crystal & symmetry & method & predicted electronic band gap [eV] \\
\hline
Sc15VO32 & Im-3m & ML-DFT (r2SCAN) & 0.83 \\
Zr3MoN4 & Pm-3m & ML-DFT (r2SCAN) & 0.00 \\
AsH6C6N9 & P-3m1, no. 164 & ML-r2SCAN+rVV10 & 4.15 \\
NaSrHgBi & F-43m & ML-r2SCAN+rVV10 & 0.59 \\
La3Ga2Al3 & Cmcm, no. 63 & ML-DFT (r2SCAN) & 0.00 \\
Ni5InTe2 & I4/mmm, no. 139 & ML-DFT-PBEsol & 0.00 \\
CsCdThPSe2 & Cmc2_1, no. 36 & ML-r2SCAN+rVV10 & 1.90 \\
Cs2PbGeCl6 & Fm-3m, no. 225 & ML-r2SCAN+rVV10 & 1.51 \\